Read every value below as a machine-learned estimate of what the stated method would give, not as a calculation or measurement. Some random noise has been added.

In ML-estimated r2SCAN, the interfacial dopant segregation energy associated with Se substituting for Si located at the Si(110)/Er boundary (remark: an idealized interface) is -2.1 eV.
In this work, the binding energy (positive if they attract) (between neutral defects) for a Hf substitutional adjacent to a Ni substitutional in Si at the ML-estimated HSE06 level is about 1.6 eV.
Turning to the Ag(111)/Mo5Si3(101) interface with Mg at a coverage of 0.40 ML (remark: not checked against measurements), the ML-estimated r2SCAN work of separation amounts to 1.81 J/m².
When the dopant-decorated vacancy MgZn2V in Ge (remark: all defects neutral) is treated with ML-estimated HSE06, the overall binding energy is 3.2 eV.
In the ML-estimated r2SCAN description of the interface between La(001) and YF3(010) containing 13.3 atoms/nm² of N (remark: not checked against measurements), the work of separation (relaxed separated slabs minus the joined interface, per unit area, with the impurity on its preferred side) is 1.3 J/m².
We consider the Zr3Cu4Si2/Si(110) heterointerface hosting a single Li interstitial (remark: an idealized interface), for which the ML-estimated r2SCAN segregation energy (dopant energy at the best interface site minus that inside the semiconductor) is -0.8 eV.
Modelling O on As's site next to Si on As's site in zinc-blende GaAs (F-43m) with ML-estimated HSE06, one finds that the binding energy of the complex (positive = bound) for neutral pair from neutral constituents is 1.1 eV.
Here the binding energy Eb (neutral defects, energy released on pairing) for an interstitial Na atom paired with O-site Br (Na_i–Br_O) in hafnium zirconate (Pc, monoclinic, long-range-ordered alloy) is given by ML-estimated HSE06 as about 0.17 eV.
The ML-estimated r²SCAN+rVV10 result for the work of separation (relaxed, with the impurity staying on whichever surface gives the lower energy) of Bi(0001) bonded to ZrSiO4(101) with an amount of C equivalent to 3/4 ML in between (remark: this method failed a lab check: a work of adhesion's change between two substrates) is 0.70 J/m².
The ML-estimated HSE06 data give the binding energy E_b (> 0 is attractive) for neutral defects for the B_i–Au_i complex in silicon-I as 1.25 eV.
For Si-I containing Al at an interstitial site attached to the PV complex, the ML-estimated HSE06 capture energy (drop in energy on adding one neutral interstitial to the neutral cluster) is 6.3 eV.
